ML-DFT (r2SCAN) gives cubic TaMnRuIr (F4̄3m) an interband ε2 (1.5 eV) of 25.9.

ML-r²SCAN+rVV10 predicts that monoclinic BaAg₃In₂ (C2/m) has an interband ε2 (1.5 eV) of 22.5.

ML-DFT (r2SCAN) predicts that hexagonal ordered Ba₀.₅Ca₁.₅Ga (P6/mmm) has an interband ε2 (1.5 eV) of 18.0.

ML-DFT (r2SCAN) gives tetragonal YPt₂Mg₄ (P4₂/mnm) an interband ε2 (1.5 eV) of 22.9.

ML-r²SCAN+rVV10 predicts that cubic CaY₇Sn₈ (Fm3̄m) has an interband ε2 (1.5 eV) of 19.1.

ML-DFT (r2SCAN) gives tetragonal Cu₅ZnSi (P4/mmm) an interband ε2 (1.5 eV) of 11.2.

ML-DFT (r2SCAN) predicts that hexagonal YbCuEr (P6₃/mmc) has an interband ε2 (1.5 eV) of 20.6.

ML-DFT (r2SCAN) predicts that tetragonal Ni₂YCdO (P4/mmm) has an interband ε2 (1.5 eV) of 16.9.

ML-DFT (r2SCAN) predicts that hexagonal Hf₂Zr₄Ti₅N₂O₄ (P6̄m2) has an interband ε2 (1.5 eV) of 25.4.

ML-DFT (r2SCAN) gives monoclinic Ga₃PtSi₄ (Pm) an interband ε2 (1.5 eV) of 21.3.

ML-DFT (r2SCAN) predicts that RhMnMg4 (F-43m) has an interband ε2 (1.5 eV) of 22.9.

ML-DFT (r2SCAN) gives CaRh4NSn2 (R-3m) an interband ε2 (1.5 eV) of 21.1.

ML-DFT (r2SCAN) gives tetragonal Mn₂NiPd₉ (P4/mmm) an interband ε2 (1.5 eV) of 25.0.

ML-DFT (r2SCAN) predicts that monoclinic Au₅ZnAl₂ (C2/m) has an interband ε2 (1.5 eV) of 24.0.

ML-DFT (r2SCAN) predicts that YRh4Ge (F-43m) has an interband ε2 (1.5 eV) of 45.4.

ML-DFT (r2SCAN) gives hexagonal Mg₂IrSb (P6₃/mmc) an interband ε2 (1.5 eV) of 13.6.